2L-GeP₂S₆; ML-r²SCAN+rVV10 (remark: this method failed a lab check); work of adhesion 0.26 J m-2
2L-TaMn₂Te₃; ML-r²SCAN+rVV10 (remark: this method failed a lab check); work of adhesion 0.33 J m-2